Predictions of a model fitted to DFT.

Crystal & Space group & Case & Functional & Remark & Result \\
\hline
IrS2 & Pnma & Cl_{S} center, in the growth that favours it most & ML-r2SCAN with HSE06 band edges & further charges may be stable & formation energy with Fermi level in mid gap 0.71 eV \\
MgNb2O6 & Pbcn & Mn on Mg's site & an ML model of the study of a defect (r2SCAN, against HSE06's band edges) & further charges may be stable & defect's formation energy in mid-gap, under the growth that favours it -0.69 eV \\
Ag2HfTeO6 & R3 & Ti_{Hf} center & an ML model of the study of a defect (r2SCAN, against HSE06's band edges, with one trapped carrier's self-interaction removed) & further charges may be stable & defect's formation energy in mid-gap, under the growth that favours it 0.32 eV \\
CsAsSe2 & Pbca & Sn_{As} center, in the growth that favours it most & ML-r2SCAN+rVV10 with HSE06 band edges & further charges may be stable & formation energy with Fermi level in mid gap 0.73 eV \\
YSi29C29N & P31m & V_{C} center & an ML model of the study of a defect (r2SCAN, against HSE06's band edges) & further charges may be stable & defect's formation energy in mid-gap, under the growth that favours it 2.53 eV \\
MgSe & Fm-3m & N_{Se} center & an ML model of the study of a defect (r2SCAN, against HSE06's band edges, with one trapped carrier's self-interaction removed) & further charges may be stable & defect's formation energy in mid-gap, under the growth that favours it 1.46 eV \\
CsTaB2O6 & Pmn21 & Ti_{Ta} center, in the growth that favours it most & ML-r2SCAN with HSE06 band edges & further charges may be stable & formation energy with Fermi level in mid gap 0.61 eV \\
BiScTe3 & R3m & interstitial H, in the growth that favours it most & ML-r2SCAN+rVV10 with HSE06 band edges & further charges may be stable & formation energy with Fermi level in mid gap 1.66 eV \\